Machine-learning estimates, not calculations

Compound & Theory & Remark & Ideal work of separation (W$_{sep}$) [J/m^2] \\
\hline
Pd(111) on Si3N4(0001) (β-silicon nitride structure) & ML-predicted r2SCAN+rVV10 & this method failed its lab check & 2.28 \\
Al$_3$Sc(111)/rock salt-structured TiN(110) & ML-predicted r2SCAN+rVV10 & this method has passed no lab check, and failed one on pairs that react & 2.71 \\